Formula	Symmetry	System	Method	Remark	Result
P63mc GaN(11-20) on R-3c NaNO3(10-11)	-	-	ML-r²SCAN+rVV10	this method failed a lab check	ideal work of separation (W_sep) 0.54 J/m2
amorphous Ta47Al42Si11 oxide	-	-	ML-HSE06 hybrid DFT	a learned potential made the glass	estimated band gap including tail states 4.87 eV
YPd2In	I4/mmm	-	ML-r2SCAN meta-GGA	-	compression modulus 114 GPa
Sr2FeMgO2S2	P3m1, trigonal	-	ML-r2SCAN meta-GGA	-	estimated energy band gap 0.92 eV
amorphous Zr69Co31 oxide	-	-	ML-r²SCAN+rVV10	a learned potential made the glass	Young's modulus 130 GPa
a-Al2O3 with a largely disordered Au3Al overlayer	-	-	ML-r2SCAN meta-GGA	a learned potential made the glass	ideal work of separation with unrelaxed surfaces 1.48 J/m2
amorphous Al47Si35P18 oxide	-	-	ML-r²SCAN+rVV10	a learned potential made the glass	Young's modulus 80 GPa
lanthanum oxyorthosilicate (100) (X1 oxyorthosilicate structure)–nickel(111) interface	-	-	ML-r²SCAN+rVV10 with HSE06 band edges	-	n-type SBH 2.82 eV
BaIn2Te2	P2/m, monoclinic	neutral Ba vacancy (V_Ba), Ba-rich	ML-r²SCAN+rVV10	-	defect formation energy 4.40 eV
Bi11SbF36	C2, monoclinic	neutral Sb vacancy (V_Sb), Sb-rich	ML-r2SCAN meta-GGA	-	defect formation energy 7.50 eV
CaPdF6(01-12) grown on lutetium nitride (100)	-	-	ML-r²SCAN+rVV10	this method failed a lab check	ideal work of separation (W_sep) 2.07 J/m2
ZrNb5C6	C2/m, monoclinic	-	ML-r2SCAN meta-GGA	-	plasma energy 6.05 eV
tin dioxide (100) (rutile structure)–nickel(001) interface	-	-	ML-r²SCAN+rVV10	this method failed a lab check	separation work 2.21 J/m2
CsHf2ZrTiN5	R3m, rhombohedral	-	ML-r²SCAN+rVV10	-	enthalpy of formation -1.72 eV atom⁻¹
Cd2SnAs4Pb3	R-3m	-	ML-HSE06 hybrid DFT	-	estimated energy band gap 0.00 eV
Cu4Si3SnPt4S12	P2_12_12_1, orthorhombic	-	ML-r2SCAN meta-GGA	-	average electron effective mass 0.73 mₑ
β-Al1.5In0.5O3/β-AlGaO3 on β-Al0.75Ga1.25O3(010)	-	-	an ML model of a dielectric-dependent hybrid+SOC	this method failed a lab check	valence band offset (first layer relative to the second layer) -0.21 eV
titanium carbide/AlGaAs2(110)	-	-	ML-r²SCAN with HSE06 band edges	this method failed a lab check	n-type SBH 0.67 eV
Hf8Ta4Co3Si3	I422, tetragonal	-	ML-r2SCAN meta-GGA	-	orientation-averaged linear expansion coefficient α(300 K) 7.3 ppm/°C
Ti6Zn3Fe16N11	Pm, monoclinic	-	ML-GGA-PBEsol	-	enthalpy of formation -0.71 eV atom⁻¹
Nb3In/diamond(110)	-	-	ML-r²SCAN with HSE06 band edges	this method failed a lab check	n-type SBH 4.40 eV
CaZrRuO6	P-31c, trigonal	-	ML-r2SCAN meta-GGA	-	enthalpy of formation -2.34 eV atom⁻¹
amorphous Bi53Se36Ge11	-	-	ML-r²SCAN+rVV10	a learned potential made the glass	formation energy E_f -0.14 eV atom⁻¹
Ti3Pd4	I4/mmm, tetragonal	-	ML-r2SCAN meta-GGA	-	compression modulus 170 GPa